Estimates, from a fitted model

# ML-estimated highest phonon frequency [THz]; ML-estimated Debye characteristic temperature [kelvin]; ML-estimated formation enthalpy [eV/atom]; ML-estimated bulk modulus K [GPa]; ML-estimated T_m [K]
CaNbO3: 21.7, 550, -3.08, 166, 2218
NaCoH2CO5: 87.5, 460, -1.44, 58, 857
RbAgC2O2: 55.2, 210, -0.81, 28.2, 832
K2In2Cl6: 8.44, 170, -1.64, 17.3, 592
RhAuC2: 37.4, 300, 0.29, 160, 1365
CdSeTe5 (P2_1/c, #14): 5.59, 160, -0.13, 23.9, 722
K2PdGe2: 11.0, 200, -0.35, 26.0, 956
TaLiHf3O9: 26.2, 430, -3.46, 155, 2242
VZnTe3: 7.86, 180, -0.43, 38.0, 1073
monosilane (SiH4): 73.5, 220, 0.03, 3.52, 104
Hf0.78Zr0.22SiO4: 30.8, 630, -3.55, 241, 2185
Co3Sn2Se2: 9.02, 290, -0.28, 97, 1133
VIO: 17.8, 210, -1.72, 33.3, 1476
Dy3GaC: 10.7, 320, -0.60, 87, 1822
K2Ti0.91In0.05I5.95: 6.94, 110, -1.21, 11.6, 716
rubidium tetrachloroplatinate (Rb2PtCl4): 9.77, 150, -1.58, 13.4, 777